Machine-learning estimates, not calculations

crystal & theory & W_sep [J m-2] \\
\hline
Fm-3m NaI(100) on Fm-3m CeO2(111) & ML-r²SCAN+rVV10 & 0.31 \\
F-43m NiMnSb(111) on C2/m TaTe2(20-1) & ML-r²SCAN+rVV10 & 1.34 \\